Output of a DFT surrogate for possibly hypothetical materials.

At the ML-r²SCAN+rVV10 level, a (001)-oriented monoclinic Ca₈AgN₂ surface [C2/m, No. 12] shows an E_vac − EF of 3.08 eV.